# Surrogate-model predictions for known or invented materials (not first-principles results)

With ML-RPBE, we obtain for the (0001) surface of BiSnTe3 in R-3 an adsorption energy of CO by RPBE of 0.0 eV.

With ML-RPBE, we obtain for the (0001) surface of Ti9Bi2RhAu25 in R-3m an adsorption energy of OH by RPBE of 0.6 eV.